{"compound": "MoSe₂(0001) covered by CaGa₄O₇(100)", "method": "ML-r2SCAN+rVV10", "dipole potential step across the interface [eV]": 0.8}
{"compound": "TlF(100) covered by CaF₂(110)", "method": "ML-r2SCAN+rVV10", "dipole potential step across the interface [eV]": -0.1}